triclinic Ca2Ti2O5Se2 (P-1) by ML-r²SCAN + SOC → band gap Eg including spin-orbit coupling (r2SCAN) 1.0 eV
PHSe2 (Pna21) by ML-r²SCAN + SOC → band gap Eg including spin-orbit coupling (r2SCAN) 2.0 eV
monoclinic Zn3AsBrCl2 (Pm) by ML-r²SCAN + SOC → band gap Eg including spin-orbit coupling (r2SCAN) 1.8 eV
trigonal Ba6BiP2Br3 (P-3m1) by ML-r²SCAN + SOC → band gap Eg including spin-orbit coupling (r2SCAN) 0.9 eV